Neural-network predictions for real and hypothetical materials (not calculations):

When P4/mbm YB4 (100)/Fm-3m Na2Se (111) is calculated with ML-r²SCAN+rVV10 with HSE06 band edges (remark: this method failed a lab check), the Schottky barrier Φ_n is 0.54 eV.
When the interface of Pb0.5Ba0.5TiO3 with KTaO3, strained to GdScO3 (001) is calculated with an ML model of a dielectric-dependent hybrid with spin–orbit coupling (remark: this method failed a lab check), the valence band step from KTaO3 to Ba0.5Pb0.5TiO3 is 0.96 eV.
When Mn3Zn2Ga2 (C2/m) is calculated with ML-r2SCAN meta-GGA, the bulk modulus K is 88 GPa.
We ran ML-r²SCAN+rVV10 on C10H10O2NiSe8 (No. 14) and found that its m_h* is 2.38 m₀.
We ran ML-r2SCAN meta-GGA on RhPdAg (P-62m) and found that its bulk modulus K is 168 GPa.
We ran ML-r2SCAN meta-GGA on LaYAm2As2O11 (No. 148) (remark: without LO-TO splitting) and found that its highest optical phonon frequency at Γ is 727 cm^-1.
We ran ML-r²SCAN+rVV10 on Fm-3m GdSb (100) on a Fm-3m Cu (100) substrate (remark: this method failed a lab check) and found that its work of separation W_sep is 1.89 J m-2.
We ran ML-HSE06 hybrid DFT on Na3TlN2 (P21/c) and found that its high-frequency dielectric constant is 5.54.